Surrogate-model predictions

[ML-predicted HSE06] m-ZrO2, C_O substitution paired with a beryllium interstitial: E_B (neutral) = 4.93 eV